Estimates from a network trained on simulations for real and hypothetical materials:

We ran ML-r2SCAN on MnN3 (Pm-3m) and found that its vibrational free energy (1000 K) is -180 meV/atom.
When Mg3MnNi2 (Fd-3m) is calculated with ML-r2SCAN, the vibrational free energy (1000 K) is -333 meV/atom.
When RhF (rhodium fluoride) (Pnma) is calculated with ML-r2SCAN+rVV10, the vibrational free energy (1000 K) is -300 meV/atom.
We ran ML-r2SCAN on Sc$_4$Eu$_2$BrClO$_8$ (P4/mmm) and found that its vibrational free energy (1000 K) is -261 meV/atom.
When CuRe$_3$Tl$_2$S$_8$ (copper rhenium thallium sulfide) (R3m) is calculated with ML-r2SCAN, the vibrational free energy (1000 K) is -365 meV/atom.
We ran ML-r2SCAN+rVV10 on KAlTe$_2$ (potassium aluminum telluride) (Pmn2$_1$) and found that its vibrational free energy (1000 K) is -482 meV/atom.
We ran ML-r2SCAN+U on HfSn$_6$O$_8$ (hafnium tin oxide) (R$\bar{3}$) and found that its vibrational free energy (1000 K) is -311 meV/atom.
When Zn$_3$FeAl$_8$O$_{16}$ (zinc iron aluminum oxide) (P$\bar{4}$m2) is calculated with ML-r2SCAN+U, the vibrational free energy (1000 K) is -135 meV/atom.
When Ta$_3$BN$_2$ (Immm) is calculated with ML-r2SCAN, the vibrational free energy (1000 K) is -227 meV/atom.
When LiScPO$_5$H (P$\bar{1}$) is calculated with ML-r2SCAN+U, the vibrational free energy (1000 K) is -109 meV/atom.
When Sr$_3$PbCdO$_6$ (strontium lead cadmium oxide) (R$\bar{3}$c) is calculated with ML-r2SCAN+U, the vibrational free energy (1000 K) is -311 meV/atom.
When BaGa$_2$O$_4$ (barium gallium oxide) (Fd$\bar{3}$m) is calculated with ML-r2SCAN, the vibrational free energy (1000 K) is -254 meV/atom.
When YZr$_2$F$_{11}$ (yttrium zirconium fluoride) (Ibam) is calculated with ML-r2SCAN, the vibrational free energy (1000 K) is -277 meV/atom.
We ran ML-r2SCAN+rVV10 on Sc3IrS6 (Fdd2) and found that its vibrational free energy (1000 K) is -307 meV/atom.
When Ga2HgAu2F10 (P1) is calculated with ML-r2SCAN, the vibrational free energy (1000 K) is -338 meV/atom.
When SmP₃O₉ (#20) is calculated with ML-r2SCAN, the vibrational free energy (1000 K) is -150 meV/atom.
We ran ML-r2SCAN on Ca$_4$ZrO$_6$ (calcium zirconium oxide) (R$\bar{3}$c) and found that its vibrational free energy (1000 K) is -253 meV/atom.
We ran ML-r2SCAN on NbBSeO6 (P-31c) and found that its vibrational free energy (1000 K) is -167 meV/atom.
When VCaO$_3$Cl (Pnma) is calculated with ML-r2SCAN, the vibrational free energy (1000 K) is -248 meV/atom.
When NdCsP$_4$O$_{12}$ (C2/c) is calculated with ML-r2SCAN, the vibrational free energy (1000 K) is -171 meV/atom.
When RbNa$_2$AcBr$_6$ (rubidium sodium actinium bromide) (R3) is calculated with ML-r2SCAN+rVV10, the vibrational free energy (1000 K) is -554 meV/atom.
When Ni$_4$V$_2$AlLi$_3$O$_9$ (P2/m) is calculated with ML-r2SCAN+rVV10, the vibrational free energy (1000 K) is -184 meV/atom.
We ran ML-r2SCAN on ZrNi$_6$Ge$_6$ (zirconium nickel germanide) (Ia$\bar{3}$) and found that its vibrational free energy (1000 K) is -374 meV/atom.
When CoCuSiS$_4$ (Imma) is calculated with ML-r2SCAN, the vibrational free energy (1000 K) is -254 meV/atom.
When Ru$_2$Ti$_3$Sr$_6$N$_9$O$_2$ (R$\bar{3}$) is calculated with ML-r2SCAN, the vibrational free energy (1000 K) is -259 meV/atom.
We ran ML-r2SCAN+U+rVV10 on Li$_3$MnI$_5$ (lithium manganese iodide) (I4/mcm) and found that its vibrational free energy (1000 K) is -513 meV/atom.
We ran ML-r2SCAN on CdCr$_2$S$_4$ (cadmium chromium sulfide) (Fd$\bar{3}$m) and found that its vibrational free energy (1000 K) is -306 meV/atom.
When Sn$_5$Rb$_6$Br$_6$F$_{10}$ (C2/m) is calculated with ML-r2SCAN+rVV10, the vibrational free energy (1000 K) is -489 meV/atom.
We ran ML-r2SCAN on Ti$_2$PbAg intermetallic (P6$_3$/mmc) and found that its vibrational free energy (1000 K) is -451 meV/atom.
When Mg$_3$WO$_6$ (magnesium tungsten oxide) (R3) is calculated with ML-r2SCAN+U, the vibrational free energy (1000 K) is -174 meV/atom.
When ErNb$_4$Se$_8$ (erbium niobium selenide) (P6$_3$/mmc) is calculated with ML-r2SCAN+rVV10, the vibrational free energy (1000 K) is -379 meV/atom.
When LiBa$_2$ReO$_6$ (lithium barium rhenium oxide) (Fm$\bar{3}$m) is calculated with ML-r2SCAN, the vibrational free energy (1000 K) is -266 meV/atom.